Properties predicted by machine learning for real and hypothetical materials (not calculations):

* melt-quenched amorphous tantalum bismuth oxide (Bi/(Ta+Bi) = 0.36): ML-r²SCAN+rVV10 (remark: a learned potential made the glass) Young's modulus 73 GPa
* amorphous Zr64Te36 oxide: ML-r²SCAN+rVV10 (remark: a learned potential made the glass) Young's modulus 84 GPa
* melt-quenched amorphous boron sodium silicon oxide (Na/(B+Na+Si) = 0.17, Si/(B+Na+Si) = 0.15): ML-r²SCAN+rVV10 (remark: a learned potential made the glass) Young's modulus 36.3 GPa
* melt-quenched amorphous SiLaBON (26.5 at.% Si, 6.8 at.% La, 6.8 at.% B, 32.9 at.% O and 27 at.% N): ML-r²SCAN+rVV10 (remark: a learned potential made the glass) Young's modulus 108 GPa
* amorphous In42Ag42W16 oxide: ML-r²SCAN+rVV10 (remark: a learned potential made the glass) Young's modulus 72 GPa
* melt-quenched amorphous sodium yttrium niobium oxide (Y/(Na+Y+Nb) = 0.13, Nb/(Na+Y+Nb) = 0.1): ML-r²SCAN+rVV10 (remark: a learned potential made the glass) Young's modulus 46.7 GPa
* melt-quenched amorphous Ga–As–Se (18 at.% Ga, 30 at.% As and 52 at.% Se): ML-r²SCAN+rVV10 (remark: a learned potential made the glass) Young's modulus 23.8 GPa
* amorphous Zr83Al17 oxide: ML-r²SCAN+rVV10 (remark: a learned potential made the glass) Young's modulus 142 GPa
* melt-quenched amorphous NaSiSrBaON (21.2 at.% Na, 12.6 at.% Si, 10.1 at.% Sr, 6.5 at.% Ba, 44.2 at.% O and 5.5 at.% N): ML-r²SCAN+rVV10 (remark: a learned potential made the glass) Young's modulus 55 GPa
* amorphous Zr44Mo38N14B4: ML-r2SCAN meta-GGA (remark: a learned potential made the glass; the modulus is about 15% above a fully relaxed glass's) Young's modulus 130 GPa
* a-Ta–Fe (85 at.% Ta and 15 at.% Fe, mass density 2.317 g cm⁻³): ML-r²SCAN+rVV10 (remark: a learned potential made the glass) Young's modulus 152 GPa
* melt-quenched amorphous Ge–Sb–Te (39 at.% Ge, 9 at.% Sb and 52 at.% Te): ML-r²SCAN+rVV10 (remark: a learned potential made the glass) Young's modulus 27.0 GPa